Q: What does ML-r²SCAN give for Ti2SiSn16O36 (P-1)?
A: The mean lattice thermal conductivity with one isotope of each element at 300 K by the Boltzmann equation in r2SCAN is 13 W/(m K).

Q: What does ML-r2SCAN+rVV10 give for CoK$_{6}$O$_{4}$ (P6$_{3}$mc, #186) (300 K)?
A: The isotopically pure lattice thermal conductivity is 1.6 W/(m K).

Q: What does ML-r2SCAN+rVV10 give for Ga$_{2}$WSe$_{4}$ (R3m, #160) (temperature: 300)?
A: The mean lattice thermal conductivity with one isotope of each element at 300 K by the Boltzmann equation in r2SCAN is 24 W/(m K).

Task: estimate the ML-r2SCAN+rVV10 result for SrMg$_{2}$S$_{3}$ (Cmc2$_{1}$, #36) (temperature: 300).
Answer: mean lattice thermal conductivity with one isotope of each element at 300 K by the Boltzmann equation in r2SCAN 4 W/(m K)

Task: estimate the ML-r²SCAN result for TlKSiSeS$_{2}$ (C2/m, #12).
Answer: mean lattice thermal conductivity with one isotope of each element at 300 K by the Boltzmann equation in r2SCAN 0.4 W/(m K)

Q: What does ML-r2SCAN+rVV10 give for ScCdKTe$_{3}$ (Cmcm, #63) (300 K)?
A: The isotopically pure lattice thermal conductivity is 1.0 W/(m K).

Task: estimate the ML-r2SCAN+rVV10 result for CrInMnS$_{4}$ (Imma, #74).
Answer: mean lattice thermal conductivity with one isotope of each element at 300 K by the Boltzmann equation in r2SCAN 9 W/(m K)

Task: estimate the ML-r2SCAN+rVV10 result for ZrPS$_{4}$Cl (P-1, #2) (300 K).
Answer: isotopically pure lattice thermal conductivity 2.0 W/(m K)

Q: What does ML-r²SCAN give for AgAl$_{4}$Rb$_{3}$O$_{8}$ (P-1, #2) (300 K)?
A: The isotopically pure lattice thermal conductivity is 1.6 W/(m K).

Task: estimate the ML-r2SCAN+rVV10 result for silver gallium sulfide (I-42d, #122).
Answer: mean lattice thermal conductivity with one isotope of each element at 300 K by the Boltzmann equation in r2SCAN 0.9 W/(m K)

Q: What does ML-r²SCAN give for Ca$_{2}$Cs$_{3}$H$_{7}$ (I4/mmm, #139) (300 K)?
A: The isotopically pure lattice thermal conductivity is 2.8 W/(m K).

Task: estimate the ML-r²SCAN result for SnCrNaS$_{4}$ (Pm, #6) (300 K).
Answer: isotopically pure lattice thermal conductivity 4 W/(m K)

Task: estimate the ML-r2SCAN+U result for Fe$_{4}$O$_{11}$Sb$_{2}$ (P-1, #2) (300 K).
Answer: isotopically pure lattice thermal conductivity 5 W/(m K)

Task: estimate the ML-r²SCAN result for PdS2 (Fd-3m) (at 300 K).
Answer: isotopically pure lattice thermal conductivity 25 W/(m K)

Q: What does ML-r²SCAN give for FeGeTaO6 (P42nm) (temperature: 300)?
A: The mean lattice thermal conductivity with one isotope of each element at 300 K by the Boltzmann equation in r2SCAN is 11 W/(m K).

Q: What does ML-r2SCAN+rVV10 give for AlBeCuSi$_{2}$S$_{7}$ (P6$_{1}$, #169) (300 K)?
A: The isotopically pure lattice thermal conductivity is 7 W/(m K).

Q: What does ML-r²SCAN give for boron oxide (Pbcn, #60) (temperature: 300)?
A: The mean lattice thermal conductivity with one isotope of each element at 300 K by the Boltzmann equation in r2SCAN is 91 W/(m K).

Q: What does ML-r2SCAN+U give for Sc$_{2}$LiNa$_{3}$F$_{10}$ (C2/c, #15) (300 K)?
A: The isotopically pure lattice thermal conductivity is 1.4 W/(m K).

Task: estimate the ML-r²SCAN result for SnFeAg$_{2}$Se$_{4}$ (I-42m, #121) (300 K).
Answer: isotopically pure lattice thermal conductivity 1.0 W/(m K)

Task: estimate the ML-r²SCAN result for PdBeSeO$_{6}$ (P-31c, #163) (300 K).
Answer: isotopically pure lattice thermal conductivity 30 W/(m K)

Q: What does ML-r²SCAN give for Rb4Cu2SnHgSe6S2 (P-1)?
A: The mean lattice thermal conductivity with one isotope of each element at 300 K by the Boltzmann equation in r2SCAN is 0.4 W/(m K).

Q: What does ML-r²SCAN give for AlAg$_{2}$SbS$_{4}$ (Pmn2$_{1}$, #31) (300 K)?
A: The isotopically pure lattice thermal conductivity is 0.8 W/(m K).

Task: estimate the ML-r2SCAN+U result for CoSr$_{2}$S$_{2}$Cl$_{2}$ (I4/mmm, #139) (300 K).
Answer: isotopically pure lattice thermal conductivity 2.6 W/(m K)

Task: estimate the ML-r2SCAN+rVV10 result for GaCd$_{2}$AgTe$_{4}$ (Cm, #8).
Answer: mean lattice thermal conductivity with one isotope of each element at 300 K by the Boltzmann equation in r2SCAN 1.1 W/(m K)

Q: What does ML-r2SCAN+rVV10 give for PbSrSe$_{2}$ (R-3m, #166)?
A: The mean lattice thermal conductivity with one isotope of each element at 300 K by the Boltzmann equation in r2SCAN is 1.7 W/(m K).

Q: What does ML-r²SCAN give for LaLi$_{8}$GeH$_{3}$N$_{2}$O$_{6}$ (C2, #5) (300 K)?
A: The isotopically pure lattice thermal conductivity is 2.9 W/(m K).

Task: estimate the ML-r²SCAN result for Fe$_{3}$PuAc$_{2}$K$_{3}$S$_{9}$ (C2/m, #12) (300 K).
Answer: isotopically pure lattice thermal conductivity 1.2 W/(m K)

Task: estimate the ML-r²SCAN result for Sc3TaO7 (C2221) (at 300 K).
Answer: isotopically pure lattice thermal conductivity 2.9 W/(m K)

Task: estimate the ML-r2SCAN+rVV10 result for TbPtSb (F-43m) (at 300 K).
Answer: isotopically pure lattice thermal conductivity 5 W/(m K)

Q: What does ML-r²SCAN give for Er$_{2}$O$_{2}$CN$_{2}$ (P-3m1, #164) (300 K)?
A: The isotopically pure lattice thermal conductivity is 9 W/(m K).

Q: What does ML-r²SCAN give for TiB$_{4}$PtO$_{10}$ (P-43m, #215)?
A: The mean lattice thermal conductivity with one isotope of each element at 300 K by the Boltzmann equation in r2SCAN is 19 W/(m K).

Q: What does ML-r2SCAN+rVV10 give for SnBa$_{2}$S$_{4}$ (Ama2, #40) (300 K)?
A: The isotopically pure lattice thermal conductivity is 0.6 W/(m K).